Values estimated by a neural network for real and hypothetical materials (not first-principles results).

cubic CaGeO3(110) surface (P-43n) by ML-r²SCAN -> surface energy 1.02 J/m^2
hexagonal Yb2Sn (P63/mmc) by ML-r²SCAN -> elastic shear modulus 29.0 GPa
hexagonal CaAgP(10-10)/trigonal SrMg2As2(0001) by ML-r2SCAN+rVV10 with HSE06 band edges -> valence-band offset (CaAgP minus SrMg2As2) 1.20 eV
orthorhombic SrCa2ZnO4 (Cmcm) by ML-r²SCAN -> formation enthalpy -2.75 eV atom⁻¹
Ba2BiAlTe5 (Pnma) by ML-r²SCAN -> elastic shear modulus 12.7 GPa
As15Ge8Se77 glass by ML-r2SCAN+D3 (remark: a learned potential made the glass) -> per-atom formation energy -0.02 eV atom⁻¹
InGa3O6 (P-1), Zn on Ga's site by an ML model of the study of a defect (r2SCAN, against HSE06's band edges, with one trapped carrier's self-interaction removed) (remark: further charges may be stable) -> ΔEf of the defect at midgap under optimal growth conditions for its formation 1.49 eV
orthorhombic Al2TiO5(011)/hexagonal Pt2Ge(10-10), fit 2 by ML-r2SCAN+rVV10 (remark: this method failed a lab check) -> work of interfacial separation 1.09 J/m^2
orthorhombic La5Rh4Si6 (Immm) by ML-r²SCAN -> predicted energy band gap 0.00 eV
cubic GaAs(111)A with a tetragonal FePt(101) overlayer, fit 2 by ML-r2SCAN+rVV10 with HSE06 band edges (remark: this method failed a lab check) -> Ec − EF at the interface 0.85 eV
hexagonal Pd2Te (P63/mmc) by ML-r²SCAN -> intrinsic resistivity at 300 K 27.6 micro-ohm cm
monolayer GaTe on Cd(0001) by ML-r2SCAN+rVV10 -> rigid work of separation 0.35 J/m^2